Estimates, from a fitted model

For each compound: ML-estimated stiffness coefficient C33 [gigapascals]; ML-estimated formation enthalpy [eV/atom]; ML-estimated bulk modulus [GPa]; ML-estimated thermal conductivity [W/(cm K)]
Eu3Gd | 25.9 -0.07 14 0.021
rubidium thallium oxide (RbTlO₂) | 133 -1.2 80 0.023
Cr0.9Co0.1P2 (I41/amd) | 320 -0.44 170 0.10
KAs3 (I4/mcm) | 32.8 -0.26 14 0.015
CdTe₄PtO₁₂ | 87 -1.1 56 0.018
Cs₂MgBrCl₂F₉ | 30.3 -1.9 17 0.0067
gallium antimonide (Ga₃Sb) | 82 -0.07 49 0.19
Er₀.₇Ho₀.₃ intermetallic | 79 -0.09 43 0.09